# ML estimates

crystal	space group	case	method	result
Ca2Pd21Rh6	Fm-3m	(100) surface	ML-RPBE	adsorption energy of O by RPBE 0.6 eV
LaPt3As2	C2/m	(31-1) surface	an ML model of the study of adsorption in HSE06 (starting from r²SCAN's structures)	adsorption energy of N by HSE06 0.9 eV
Sr4Ta3VO12 (111) surface	P4/mnc, #128	-	an ML model of the study of adsorption in HSE06+D4 (starting from r²SCAN's structures)	adsorption energy of H by HSE06+D4 -0.9 eV
K2NaAlP2 (010) surface	Ibam, #72	-	an ML model of the study of adsorption in HSE06+D4 (starting from r²SCAN's structures)	adsorption energy of CO by HSE06+D4 -0.2 eV
Ta2CuSb3 (110) surface	P-4m2, #115	-	ML-BEEF-vdW, on RPBE's structures	adsorption energy of H by BEEF-vdW -0.5 eV
LaPdP (10-12) surface	P63/mmc, #194	-	ML-RPBE	adsorption energy of H by RPBE -0.6 eV
Nd3Mg2In2Cu4 (100) surface	Pm-3m, #221	-	an ML model of the study of adsorption in HSE06 (starting from r²SCAN's structures)	adsorption energy of H by HSE06 -0.7 eV
FeNi2P (100) surface	Pnma, #62	-	ML-r2SCAN	adsorption energy of N by r2SCAN 0.0 eV
CuO (copper(II) oxide)	P6, #168	(11-20) face	ML-RPBE	adsorption energy of H by RPBE -1.0 eV
BaLaNi (101) surface	Cmcm, #63	-	ML-RPBE	adsorption energy of H by RPBE -0.6 eV
Hf4ZrSb6 (021) surface	Cmcm, #63	-	an ML model of the study of adsorption in HSE06 (starting from r²SCAN's structures)	adsorption energy of CO by HSE06 -1.8 eV
Y3ZrAs4 (201) surface	Cmmm, #65	-	an ML model of the study of adsorption in HSE06+D4 (starting from r²SCAN's structures)	adsorption energy of S by HSE06+D4 -0.9 eV
Ni5Al6O14	P-1	(001) surface	ML-r2SCAN	adsorption energy of H2O by r2SCAN -1.1 eV
Ca3Tm4O9 (01-12) surface	R32, #155	-	ML-RPBE	adsorption energy of CO by RPBE -0.7 eV
Lu3Al8Rh7O27 (021) surface	C2, #5	-	ML-RPBE	adsorption energy of CH3 by RPBE -0.2 eV
YO2 (11-1) surface	C2/c, #15	-	an ML model of the study of adsorption in HSE06 (starting from r²SCAN+rVV10's structures)	adsorption energy of CO by HSE06 -0.6 eV
In (indium)	Fm-3m, #225	(111) face	ML-r2SCAN	adsorption energy of H2O by r2SCAN -0.2 eV
Cs2CdSnSe4 (110) surface	I-4, #82	-	an ML model of the study of adsorption in HSE06 (starting from r²SCAN's structures)	adsorption energy of F by HSE06 0.5 eV
NaMo3O2N2 (115) surface	P21/m, #11	-	ML-r2SCAN	adsorption energy of H by r2SCAN -1.0 eV
Ag5Si2Te7 (101) surface	P1, #1	-	an ML model of the study of adsorption in HSE06+D4 (starting from r²SCAN's structures)	adsorption energy of H by HSE06+D4 -0.3 eV
Ge4MoC5 (10-11) surface	R-3m, #166	-	an ML model of the study of adsorption in HSE06+D4 (starting from r²SCAN's structures)	adsorption energy of S by HSE06+D4 -1.5 eV
La5Hf3C8 (01-12) surface	R-3m, #166	-	an ML model of the study of adsorption in HSE06 (starting from r²SCAN's structures)	adsorption energy of O by HSE06 -2.0 eV
W3Cr13 (111) surface	Amm2, #38	-	ML-RPBE	adsorption energy of S by RPBE -2.8 eV
Nb5W4 (110) surface	I4/mmm, #139	-	an ML model of the study of adsorption in HSE06 (starting from r²SCAN's structures)	adsorption energy of H by HSE06 -1.1 eV